orthorhombic Ti5H9NO4 (Ibam); ML-r²SCAN+rVV10 shifted to the HSE06 gap; estimated onset energy in excess of the band gap E_g 0.17 eV